Estimated by a model fitted to DFT

Task: estimate the ML-estimated HSE06 hybrid DFT result for the Mg_B-Sr_B associate in h-boron nitride (remark: shallow levels aren't counted).
Answer: (1-/0) charge transition level below the CBM 2.95 eV

Q: What does ML-HSE06 hybrid DFT give for the Sc_In-Zn_In associate in bixbyite indium sesquioxide (Ia-3, #206) (remark: shallow levels aren't counted)?
A: The (0/1+) charge transition level below the CBM is 1.88 eV.